Compound & Space group & Theory & Electron density of states mass [m_e] \\
\hline
PdH$_6$Ge$_4$O$_4$ & P2$_1$/m, No. 11 & ML-r2SCAN+rVV10 & 2.54 \\
Cs$_3$TlSe$_2$ (cesium thallium selenide) & Ibam, No. 72 & ML-r2SCAN+rVV10 & 1.18 \\